Estimated by a model fitted to DFT

{"formula": "TaN(10-11) (P-62m)/monoclinic Pt3Si(10-1) interface", "xc": "ML-predicted r2SCAN+rVV10", "ideal work of separation (W_sep) [J m-2]": 3}
{"formula": "cubic YPd3(100)/cubic PbTiO3(110) interface", "xc": "ML-predicted r2SCAN+rVV10", "remark": "this method failed a lab check: work of separation", "ideal work of separation (W_sep) [J m-2]": 2.1}
{"formula": "I4/mmm ZrAl3(001) on Pnnm CaCl2(100)", "xc": "ML-predicted r2SCAN+rVV10", "remark": "this method failed a lab check: work of separation", "ideal work of separation (W_sep) [J m-2]": 0.5}
{"formula": "Al2SiO5(001)/Ni(111) interface", "xc": "ML-predicted r2SCAN+rVV10", "remark": "this method failed a lab check: a work of adhesion's change between two substrates", "separation work [J m-2]": 1.1}